Formula & Space group & Case & Functional & Result \\
\hline
In2SiO5 & Pnnm & at 300 K & ML-r2SCAN & monoisotopic lattice thermal conductivity 6.3 W m-1 K-1 \\
orthorhombic ordered Ga0.2Al0.8Sb & Imm2 & - & ML-r2SCAN+rVV10 & mean κ_lat at 300 K with no phonon–isotope scattering (r2SCAN phonon BTE) 39 W m-1 K-1 \\